Provenance: each value below was estimated by a machine-learned model emulating the named method, and none was calculated or measured. Some random noise has been added.

According to ML-predicted r²SCAN, the segregation energy (minimum dopant energy over interface sites minus its energy within the semiconductor) for one Au atom in an interstitial position at the buried interface of Cd-covered Ge (001) (remark: an idealized interface) equals about -2.6 eV.
ML-predicted r²SCAN predicts the segregation energy per atom (most stable interface position minus a position inside the semiconductor) for interstitial C in the interfacial region of VP4/SiGe (001) (remark: an idealized interface) to be about -2.58 eV.
Here the dopant segregation energy (best interface site relative to the semiconductor interior, negative if the interface is preferred) for a substitutional Ga atom in the interfacial region of ZrSi (FeB type)/Ge (110) (remark: an idealized interface) is given by ML-predicted r²SCAN as about -0.8 eV.
The value we adopt for the ML-predicted r²SCAN segregation energy (best interface site versus semiconductor bulk, negative values favour pile-up) of a single Sb atom replacing Si at the buried interface of Mn5Ge3-covered SiGe (110) (remark: an idealized interface) is -1.1 eV.
For substitutional Bi in the interfacial region of amorphous Al0.6Nd0.4O1.5/Si (001) (remark: an idealized interface; a learned potential made the glass), the ML-predicted r²SCAN dopant segregation energy (best interface site relative to the semiconductor interior, negative if the interface is preferred) is -0.16 eV.
The interface segregation energy (lowest-energy interface site minus semiconductor bulk site) obtained with ML-predicted r²SCAN for an extra Ti atom between lattice sites in the interfacial region of PtZn/Si (001) (remark: an idealized interface) is -2.0 eV.
Modelling a single vanadium interstitial at the interface that Si (111) forms with Cr3Ga (remark: an idealized interface) with ML-predicted r²SCAN, one finds that the dopant segregation energy (positive if the dopant prefers the semiconductor interior to every interface site) is about -2.4 eV.
With the ML-predicted r²SCAN functional, the segregation energy (dopant energy at the best interface site minus that inside the semiconductor) for Au at an interstitial site at an interface site in the K/Si (111) stack (remark: an idealized interface) works out to -3.3 eV.
As for the Cr interstitial at the TaMoN/Si (001) interface (remark: an idealized interface), the minimum segregation energy (interface minus semiconductor interior, at the most favourable site) with ML-predicted r²SCAN comes out at -2.60 eV.
Property: best-site segregation energy (interface minus semiconductor interior); system: substitutional Mg on the Ge site in the interfacial region of ZrGe2/Ge (001) (remark: an idealized interface); ML-predicted r²SCAN value: -1.9 eV.
For the Ni_i defect at the interface between amorphous B0.9Hf0.1O1.55 and Si (001) (remark: an idealized interface; a learned potential made the glass), the segregation energy expected from ML-predicted r²SCAN is about -0.5 eV.
Q: What is the ML-predicted r²SCAN interfacial segregation energy (energy at the preferred interface site, taking the semiconductor interior as zero) for the Cl_i defect sitting between the Zr2Si film and the SiGe (110) surface (remark: an idealized interface)? A: about -2.8 eV.
If ML-predicted r²SCAN is used for a substitutional Ge atom at the Si (001) face beneath a layer of La (remark: an idealized interface), the resulting interfacial segregation energy is about -0.3 eV.
Estimated interface segregation energy (referenced to the dopant inside the semiconductor, negative if the best interface site attracts it) for an extra C atom between lattice sites where NbCrN meets Si (001) (remark: an idealized interface) (ML-predicted r²SCAN): -3.0 eV.
When the PdCu3/Si (111) interface with the C-on-Si substitution (remark: an idealized interface) is treated with ML-predicted r²SCAN, the segregation energy per dopant atom is -1.44 eV.
[ML-predicted r²SCAN] The segregation energy (energy change on moving the dopant from inside the semiconductor to its most stable interface site) for a single Ta interstitial at the plane of contact between Co and Si (001) (remark: an idealized interface) is -2.4 eV.
The ML-predicted r²SCAN data give the interface segregation energy (referenced to the dopant inside the semiconductor, negative if the best interface site attracts it) for Mg substituting for Si at the Sr/Si (110) interface (remark: an idealized interface) as -3.0 eV.
Going by ML-predicted r²SCAN, the interfacial dopant segregation energy for a single Cl interstitial at an interface site in the amorphous Y0.9Hf0.1O1.55/SiGe3 (001) stack (remark: an idealized interface; a learned potential made the glass) should be -3.4 eV.
